ML estimates (not calculations)

Formula; Symmetry; System; Functional; Remark; Result
orthorhombic Sr₁₁P₁₀; Immm, No. 71; -; ML-HSE06; -; predicted band gap 1.11 eV
triclinic C₁₅H₁₅N₃O₅S; P1̄, No. 2; -; ML-r²SCAN+rVV10; without LO-TO splitting; highest zone-center phonon 3237 cm⁻¹
Hg2RhF8; P-1; (10-1) surface; ML-r²SCAN; -; surface energy 0.23 J/m²
Cmcm YGe(010) on Im-3 IrP3(110); -; -; ML-r²SCAN+rVV10 with HSE06 band edges; this method failed a lab check; electron barrier 1.16 eV
SrLaTaVO6; Pc; -; ML-r²SCAN+U; -; hole mass 7.6 m_e
CsKIn2Sb8; C2; -; ML-r²SCAN+rVV10; -; mean lattice thermal conductivity with one isotope of each element at 300 K by the Boltzmann equation in r2SCAN 0.67 W/(m K)
Si₀.₆₈₇₅Ge₀.₂₅Sn₀.₀₆₂₅–SiGe (9.375% Ge) heterointerface on GaAs(110); -; -; ML-HSE06+SOC; this method failed a lab check; electron barrier from the first layer into the second -0.18 eV
AlGaAs₂ (110)/PdGa interface; -; -; ML-r²SCAN; -; interface energy 1.00 J/m²
HgMgS (31.25% Hg)–GaAs₀.₈₁₂₅P₀.₁₂₅Sb₀.₀₆₂₅ heterointerface on GaAs(001); -; -; ML-HSE06+SOC; this method failed a lab check; hole barrier from the first layer into the second -1.67 eV
palladium (Pd); -; In at infinite dilution; ML-r²SCAN; -; heat of solution from its element -2.00 eV
triclinic LiGaAsO₄·2H₂O; P1̄, No. 2; -; ML-r²SCAN; -; electron effective mass 0.56 electron masses
Te-As-Se-Sb glass (12 at.% As, 12 at.% Se and 4 at.% Sb, balance Te); -; -; ML-r²SCAN with HSE06's shift; "a learned potential made the glass; this method failed a lab check"; predicted Tauc gap 0.59 eV
rhombohedral GaBeAsTe; R3̄m, No. 166; temperature: 300; ML-r²SCAN; -; mean lattice thermal conductivity with one isotope of each element at 300 K by the Boltzmann equation in r2SCAN 26.5 W/(m K)
C2/c zirconium molybdate (001)/C2/m HgZnO₂ (111̄) stack; -; -; ML-r²SCAN+rVV10 with HSE06 band edges; -; valence offset (film less substrate) -1.64 eV
ruthenium (101̄0)/monolayer α-In₂Se₃ (octahedral indium down); -; -; ML-r²SCAN+rVV10 with HSE06 band edges; this method failed a lab check; electron barrier -0.04 eV
tetragonal CeCuOS; P4/nmm, No. 129; (001) face; ML-r²SCAN+rVV10; -; ionization energy 3.81 eV